According to ML-r2SCAN, EuTiSe2O (Pnma, #62) has a Poisson ratio of 0.267.

At the ML-r2SCAN level, Sc9Nb2N8 (Cm) shows a Poisson ratio of 0.218.

According to ML-r2SCAN, MnV14Al (Cmmm, #65) has a Poisson ratio of 0.360.

According to ML-r2SCAN, Y2Au2Ag (P4/mbm, #127) has a Poisson ratio of 0.373.

According to ML-r2SCAN, Zr5Si (Cmmm) has a Poisson ratio of 0.346.

At the ML-r2SCAN level, Ba8Ru (I4/mmm, #139) shows a Poisson ratio of 0.253.

According to ML-r2SCAN, Y5InAg2Ir4Pt6 (P-6m2, #187) has a Poisson ratio of 0.344.

According to ML-r2SCAN, CaLaVO5 (P-1, #2) has a Poisson ratio of 0.312.